A fitted model's guesses for known or invented materials (not first-principles results):

Calculations on trigonal LiAcBe2H8 (space group P-3) with ML-DFT-r2SCAN yield a heat of formation with spin-orbit effects included of -0.38 eV per atom.
With ML-r²SCAN+rVV10, we obtain for Cs5Al4In6Sb5Se10 (space group I4mm) a heat of formation with spin-orbit effects included of -0.91 eV per atom.